Surrogate-model predictions for materials that may not exist (not simulated directly).

ML-r2SCAN gives a neutral vacancy on the O sublattice in NZP-type CdZr4P6O24 (O-rich conditions) a formation energy of 4.85 eV.